Compound & Space group & Theory & Shear modulus [GPa] \\
\hline
TiAl3Ge3Os2Ru2Rh & #2 & ML-r²SCAN & 113 \\
Mn3Zr6Hf3Se16O8 & #166 & ML-r²SCAN+rVV10 & 28 \\